Estimated by a model fitted to DFT

Pm-3m TiRu(110) on Fm-3m AcH2(111); surrogate r²SCAN+rVV10; work of separation: 2.25 J/m²
Ta(110) on Nb2O5(110) (B-type pentoxide structure); surrogate r²SCAN+rVV10 (remark: this method failed a lab check: a work of adhesion's change between two substrates); work of separation: 2.54 J/m²
I4/m Ti4O5(100) on P63/mmc Co(10-10); surrogate r²SCAN+rVV10; work of separation: 3.65 J/m²
spinel MgSc2S4 (100) covered by cubic MgSe (100); surrogate r²SCAN+rVV10; work of separation: 0.61 J/m²
cubic GaAs (100) covered by trigonal Ag2F (10-10); surrogate r²SCAN+rVV10 (remark: this method failed a lab check: work of separation); work of separation: 1.8 J/m²
tetragonal Cu2HgSiTe4 (001) covered by tetragonal MoSi2 (001); surrogate r²SCAN+rVV10 (remark: this method failed a lab check: work of separation); work of separation: 1.16 J/m²
hexagonal Co (0001) covered by monoclinic Ni5Ge3 (100); surrogate r²SCAN+rVV10; work of separation: 3.67 J/m²
Bi (0001)/rhombohedral trifluoride-type AlF3 (01−12) interface; surrogate r²SCAN+rVV10 (remark: this method failed a lab check: a work of adhesion's change between two substrates); work of separation: 0.18 J/m²
tetragonal Sn (110) covered by orthorhombic TiGe2 (111); surrogate r²SCAN+rVV10; work of separation: 1.58 J/m²
orthorhombic ZrSi (111) covered by hexagonal Ta3AlC2 (0001); surrogate r²SCAN+rVV10; work of separation: 4.35 J/m²
F-43m ZnS(100) on Fm-3m TbN(100); surrogate r²SCAN+rVV10; work of separation: 1.11 J/m²
rhombohedral Ni3C (10-14) covered by cubic LaZn (111); surrogate r²SCAN+rVV10; work of separation: 3.48 J/m²
cubic InP (111)B covered by cubic AcH2 (111); surrogate r²SCAN+rVV10 (remark: this method failed a lab check: work of separation); work of separation: 2 J/m²
trigonal SiTe2 (10-10) covered by monoclinic NbSe3 (10-1); surrogate r²SCAN+rVV10; work of separation: 0.22 J/m²
B2 NdHg (111) covered by rhombohedral PdCoO2 (01-15); surrogate r²SCAN+rVV10; work of separation: 3.41 J/m²
cubic TiC (100) covered by hexagonal Ho (10-10); surrogate r²SCAN+rVV10; work of separation: 2.83 J/m²
orthorhombic Ba2ZnAs2 (010) covered by tetragonal Zr3GeO8 (101); surrogate r²SCAN+rVV10; work of separation: 1.25 J/m²
t-ZrO2 (001) covered by ferroelectric orthorhombic HfO2 (100); surrogate r²SCAN+rVV10; work of separation: 2.82 J/m²
B3 BeTe (111)A covered by cubic CoGa (111); surrogate r²SCAN+rVV10 (remark: this method failed a lab check: work of separation); work of separation: 2.26 J/m²
C15 PrPt2 (100) covered by B2 ThTe (110); surrogate r²SCAN+rVV10; work of separation: 2.69 J/m²
cubic PdCu3 (111) covered by CsCl-type TiRe (111); surrogate r²SCAN+rVV10; work of separation: 3.75 J/m²
Fm-3m Pt(111) on I41md NbP(001); surrogate r²SCAN+rVV10; work of separation: 5.48 J/m²
cubic SiGe (110) covered by monoclinic HgCdO2 (11-1); surrogate r²SCAN+rVV10; work of separation: 2.18 J/m²
tetragonal Cr5B3 (112) covered by B2 PrCd (100); surrogate r²SCAN+rVV10; work of separation: 3.59 J/m²
tetragonal Zr3Te (110) covered by monoclinic Pt3Si (10-1); surrogate r²SCAN+rVV10; work of separation: 5.23 J/m²
cubic LaPd3 (110) covered by trigonal Ta2C (01-11); surrogate r²SCAN+rVV10; work of separation: 3.2 J/m²
rhombohedral CaGa2As2 (10-14) covered by rhombohedral HgIn (10-14); surrogate r²SCAN+rVV10 (remark: this method failed a lab check: work of separation); work of separation: 0.85 J/m²
Im-3m Mo(110) on Pnnm InS(100); surrogate r²SCAN+rVV10 (remark: this method failed a lab check: work of separation); work of separation: 2.46 J/m²
Al(001) on YSi(010) (CrB structure); surrogate r²SCAN+rVV10 (remark: this method has passed no lab check, and failed one on pairs that react); work of separation: 1.81 J/m²
monoclinic ScAl3N4 (010) [wurtzite (11-20)] covered by tetragonal TaO2 (101); surrogate r²SCAN+rVV10 (remark: this method failed a lab check: work of separation); work of separation: 3.01 J/m²
monoclinic NbSb2 (20-1) covered by monoclinic CoGe (100); surrogate r²SCAN+rVV10; work of separation: 1.94 J/m²
cubic SiC2N4 (110) covered by hexagonal Ru (10-10); surrogate r²SCAN+rVV10 (remark: this method failed a lab check: work of separation); work of separation: 0.89 J/m²